Output of a DFT surrogate for known or invented materials (not first-principles results).

We ran ML-r2SCAN+rVV10 on a rhombohedral PdCoO2(0001)/trigonal CaSb2O6(10-11) stack (remark: this method failed a lab check) and found that its separation work is 2.5 J m⁻². When a hexagonal Co(0001)/tetragonal WSi2(101) stack is calculated with ML-r2SCAN+rVV10 (remark: this method failed a lab check), the separation work is 4.0 J m⁻². When a cubic CdS(110)/orthorhombic BaPdS2(110) stack is calculated with ML-r2SCAN+rVV10 (remark: this method failed a lab check), the separation work is 0.5 J m⁻². When a tetragonal TaO2(100)/6H SiC(10-10) stack is calculated with ML-r2SCAN+rVV10 (remark: this method failed a lab check), the separation work is 2.7 J m⁻². We ran ML-r2SCAN+rVV10 on an orthorhombic CrB(111)/hexagonal InGaO3(0001) stack (remark: this method failed a lab check) and found that its separation work is 1.6 J m⁻². When a cubic Ti3AlN(100)/rhombohedral GaGeTe(0001) stack is calculated with ML-r2SCAN+rVV10 (remark: this method failed a lab check), the separation work is 0.9 J m⁻². When an orthorhombic Sc2S3(001)/cubic CdTe(100) stack, fit 2 is calculated with ML-r2SCAN+rVV10 (remark: this method failed a lab check), the separation work is 0.5 J m⁻². We ran ML-r2SCAN+rVV10 on a tetragonal AlInAs2(100) [zincblende (110)]/cubic SrTiO3(110) stack (remark: this method failed a lab check) and found that its separation work is 1.5 J m⁻². We ran ML-r2SCAN+rVV10 on a rhombohedral Sb(0001)/tetragonal BaMoO4(001) stack (remark: this method failed a lab check) and found that its separation work is 0.3 J m⁻². We ran ML-r2SCAN+rVV10 on a cubic Ca(111)/tetragonal SnO2(100) stack (remark: this method failed a lab check) and found that its separation work is 4.2 J m⁻². When a cubic HfN(100)/cubic Na2Se(111) stack is calculated with ML-r2SCAN+rVV10 (remark: this method failed a lab check), the separation work is 0.5 J m⁻². We ran ML-r2SCAN+rVV10 on a cubic CoSi2(111)/cubic Rb2S(111) stack (remark: this method failed a lab check) and found that its separation work is 0.4 J m⁻². When a hexagonal Er(0001)/Ta3As5(001) [Cmcm] stack is calculated with ML-r2SCAN+rVV10 (remark: this method failed a lab check), the separation work is 3.5 J m⁻². We ran ML-r2SCAN+rVV10 on a trigonal PtSe2(0001)/cubic LaB6(111) stack (remark: this method failed a lab check) and found that its separation work is 0.6 J m⁻². We ran ML-r2SCAN+rVV10 on a rhombohedral Fe2O3(0001)/W(111) [Im-3m] stack (remark: this method failed a lab check) and found that its separation work is 3.6 J m⁻². We ran ML-r2SCAN+rVV10 on a rhombohedral Ba3V2O8(01-12)/tetragonal NiF2(110) stack (remark: this method failed a lab check) and found that its separation work is 1.1 J m⁻². We ran ML-r2SCAN+rVV10 on R-3m HgIn(10-14) on Pnma PbBr2(001) (remark: this method failed a lab check) and found that its separation work is 0.4 J m⁻². When an orthorhombic MoP2(021)/monoclinic NdCuS2(001) stack is calculated with ML-r2SCAN+rVV10 (remark: this method failed a lab check), the separation work is 1.0 J m⁻². When P63/mmc Zn(0001) on P42/mnm MgF2(101) is calculated with ML-r2SCAN+rVV10 (remark: this method failed a lab check), the separation work is 0.4 J m⁻². When a cubic BeSe(110)/tetragonal Na4OI2(001) stack, fit 2 is calculated with ML-r2SCAN+rVV10 (remark: this method failed a lab check), the separation work is 0.2 J m⁻². When a hexagonal PtSn(10-11)/orthorhombic Ni2Ge(100) stack is calculated with ML-r2SCAN+rVV10 (remark: this method failed a lab check), the separation work is 2.8 J m⁻². When a tetragonal Cu2ZnGeS4(110)/rhombohedral LaAlO3(11-20) stack is calculated with ML-r2SCAN+rVV10 (remark: this method failed a lab check), the separation work is 1.0 J m⁻². When a tetragonal ZrO2(100)/tetragonal Nd2O2Te(101) stack is calculated with ML-r2SCAN+rVV10 (remark: this method failed a lab check), the separation work is 1.6 J m⁻². We ran ML-r2SCAN+rVV10 on a cubic LaSb(100)/cubic Cu2O(110) stack (remark: this method failed a lab check) and found that its separation work is 1.7 J m⁻². When a cubic NiAl(110)/rhombohedral CaSnO3(10-14) stack is calculated with ML-r2SCAN+rVV10 (remark: this method failed a lab check), the separation work is 1.7 J m⁻². When Fm-3m Pd(100) on P63/mmc MoSe2(0001), fit 2 is calculated with ML-r2SCAN+rVV10 (remark: this method failed a lab check), the separation work is 1.4 J m⁻². When Fm-3m ScSb(100) on P63mc InN(11-20) is calculated with ML-r2SCAN+rVV10 (remark: this method failed a lab check), the separation work is 1.6 J m⁻². We ran ML-r2SCAN+rVV10 on an orthorhombic PtSi(011)/hexagonal ZrNi3(0001) stack (remark: this method failed a lab check) and found that its separation work is 3.6 J m⁻². We ran ML-r2SCAN+rVV10 on Pm-3m SrTiO3(100) on Fm-3m TaC(100) (remark: this method failed a lab check) and found that its separation work is 1.7 J m⁻². When a tetragonal TiGa3(112)/cubic K2PtCl6(110) stack is calculated with ML-r2SCAN+rVV10 (remark: this method failed a lab check), the separation work is 0.8 J m⁻². When R-3c Fe2O3(0001) on Fm-3m Cu(111) is calculated with ML-r2SCAN+rVV10 (remark: this method failed a lab check), the separation work is 1.7 J m⁻². We ran ML-r2SCAN+rVV10 on P-4m2 InGaAs2(100) [zincblende (110)] on F-43m GaAs(100) (remark: this method failed a lab check) and found that its separation work is 1.3 J m⁻².